# Output of a DFT surrogate for possibly hypothetical materials

According to ML-r2SCAN+rVV10 with HSE06 band edges, R-3m Pt3Te4(0001) on Fd-3m MgAl2O4(110) (remark: this method failed a lab check) has an n-type SBH of 4.14 eV.

According to ML-r2SCAN+rVV10 with HSE06 band edges, cubic ruthenium aluminide (100)/cubic cadmium selenide (110) (remark: this method failed a lab check) has an n-type SBH of -0.13 eV.

At the ML-r2SCAN+rVV10 with HSE06 band edges level, Pm-3m YPd3(111) on I-42d MgSiAs2(110), fit 2 (remark: this method failed a lab check) shows an n-type SBH of 0.78 eV.

At the ML-r2SCAN+rVV10 with HSE06 band edges level, tetragonal tungsten disilicide (001)/orthorhombic strontium zirconate (101) (remark: this method failed a lab check) shows an n-type SBH of 1.47 eV.

According to ML-r2SCAN+rVV10 with HSE06 band edges, cubic ScPt(110)/orthorhombic antimony trisulfide (101), coincidence cell 2 (remark: this method failed a lab check) has an n-type SBH of 0.54 eV.

At the ML-r2SCAN+rVV10 with HSE06 band edges level, hexagonal Ti2AlN(0001)/monoclinic Al2Ge2O7(11-1) (remark: this method failed a lab check) shows an n-type SBH of 0.74 eV.

According to ML-r2SCAN+rVV10 with HSE06 band edges, hexagonal nickel antimonide (0001)/rhombohedral barium hexafluorotitanate (11-20) (remark: this method failed a lab check) has an n-type SBH of 0.52 eV.

At the ML-r2SCAN+rVV10 with HSE06 band edges level, Pm-3m YPd3(100) on C2/c Y2SiO5(20-1), fit 3 (remark: this method failed a lab check) shows an n-type SBH of 2.31 eV.

At the ML-r2SCAN+rVV10 with HSE06 band edges level, Pm-3m TiRu(110) on P63/m Si3N4(10-10) (remark: this method failed a lab check) shows an n-type SBH of 3.37 eV.

According to ML-r2SCAN+rVV10 with HSE06 band edges, cubic gold(111)/tetragonal barium calcium tungstate (112) (remark: this method failed a lab check) has an n-type SBH of 1.33 eV.

According to ML-r2SCAN+rVV10 with HSE06 band edges, cubic neodymium monotelluride (100)/tetragonal barium molybdate (001) (remark: this method failed a lab check; 4f levels left out) has an n-type SBH of 0.47 eV.

According to ML-r2SCAN+rVV10 with HSE06 band edges, orthorhombic TaNi3(100)/cubic carbon(110) (remark: this method failed a lab check) has an n-type SBH of 4.34 eV.

According to ML-r2SCAN+rVV10 with HSE06 band edges, orthorhombic dicobalt silicide (001)/rhombohedral RbLaS2(0001) (remark: this method failed a lab check) has an n-type SBH of 3.10 eV.

According to ML-r2SCAN+rVV10 with HSE06 band edges, monoclinic tantalum diarsenide (20-1)/tetragonal lanthanum copper oxysulfide (001) (remark: this method failed a lab check) has an n-type SBH of 2.18 eV.

At the ML-r2SCAN+rVV10 with HSE06 band edges level, cubic terbium monotelluride (100)/cubic aluminum antimonide (110) (remark: this method failed a lab check; 4f levels left out) shows an n-type SBH of 0.95 eV.

According to ML-r2SCAN+rVV10 with HSE06 band edges, Fm-3m NdTe(100) on I41/amd TiO2(101) (remark: this method failed a lab check; 4f levels left out) has an n-type SBH of 0.10 eV.

According to ML-r2SCAN+rVV10 with HSE06 band edges, orthorhombic zirconium monosilicide (010)/orthorhombic phosphorus(010) (remark: this method failed a lab check) has an n-type SBH of 0.28 eV.

At the ML-r2SCAN+rVV10 with HSE06 band edges level, cubic YNi2(111)/monoclinic Cu2SiS3(010), coincidence cell 2 (remark: this method failed a lab check) shows an n-type SBH of 1.19 eV.

At the ML-r2SCAN+rVV10 with HSE06 band edges level, cubic nickel(110)/hexagonal cadmium sulfide (11-20) (remark: this method failed a lab check) shows an n-type SBH of 0.15 eV.

At the ML-r2SCAN+rVV10 with HSE06 band edges level, cubic ScNi2(100)/cubic lead selenide (100) (remark: this method failed a lab check) shows an n-type SBH of -0.10 eV.

According to ML-r2SCAN+rVV10 with HSE06 band edges, cubic platinum(111)/cubic cadmium telluride (110), coincidence cell 2 (remark: this method failed a lab check) has an n-type SBH of 0.15 eV.

According to ML-r2SCAN+rVV10 with HSE06 band edges, orthorhombic Pd3Te2(010)/cubic boron phosphide (100), coincidence cell 2 (remark: this method failed a lab check) has an n-type SBH of 1.31 eV.

According to ML-r2SCAN+rVV10 with HSE06 band edges, cubic LaPb3(110)/cubic zinc sulfide (110), coincidence cell 2 (remark: this method failed a lab check) has an n-type SBH of 1.25 eV.

According to ML-r2SCAN+rVV10 with HSE06 band edges, orthorhombic trinickel boride (001)/cubic magnesium oxide (100) (remark: this method failed a lab check) has an n-type SBH of 3.32 eV.